formula; symmetry; method; remark; result
TiCrSb; F-43m; ML-r2SCAN meta-GGA; -; orientation-averaged linear expansion coefficient α(300 K) 11 10⁻⁶/K
BaTi₀.₇₅Hf₀.₂₅O₃/BaSnO₃ (substrate: K₀.₅Na₀.₅TaO₃(001)); -; an ML model of a dielectric-dependent hybrid+SOC; this method failed a lab check; conduction band discontinuity ΔEc (positive if higher in BaSnO₃) -0.3 eV
rhombohedral CaSnO₃(0001) with an orthorhombic V₂C(010) overlayer; -; ML-r2SCAN+rVV10; this method failed a lab check; ideal work of separation (W_sep) 1.8 J m⁻²
Lu3In5Cu3P9; P3m1; ML-r2SCAN+rVV10; -; estimated band gap Eg 0.1 eV
Ba₂Cs₂Te₃ (0001); R-3m; ML-r2SCAN+rVV10; -; IP 2.2 eV
KNbO3/Sr0.5Ca0.5ZrO3 on PbZr0.5Hf0.5O3(001); -; an ML model of a dielectric-dependent hybrid+SOC; this method failed a lab check; valence band discontinuity ΔEv (positive if higher in KNbO₃) 0.8 eV
In₀.₂₅Al₀.₇₅As₀.₃₇₅Sb₀.₆₂₅/Cd₀.₃₇₅Mg₀.₆₂₅S₀.₆₂₅Se₀.₃₇₅ (substrate: InAs(001)); -; ML-HSE06+SOC; this method failed a lab check; conduction band discontinuity ΔEc (positive if higher in Cd₀.₃₇₅Mg₀.₆₂₅S₀.₆₂₅Se₀.₃₇₅) -0.5 eV
a-Si–Ti–O–N (18.6 at.% Si, 17.2 at.% Ti, 49.4 at.% O and 14.8 at.% N); -; an ML model of a learned potential; -; density ρ 3.2 g/cc
orthorhombic NiGe(001)/tetragonal PbTiO₃(100) interface; -; ML-r2SCAN+rVV10 with HSE06 band edges; this method failed a lab check; ΦBn 0.5 eV
InPd₁₂Y₄; Im-3m; ML-r2SCAN meta-GGA; -; estimated band gap Eg 0.0 eV
BeAg₂O₂; I4₁/acd; ML-r2SCAN meta-GGA; -; G 30 GPa
Re₂V₆U₅Ge₆B₈ (011); I2₁2₁2₁; ML-r2SCAN meta-GGA; -; surface energy γ 2.2 J m⁻²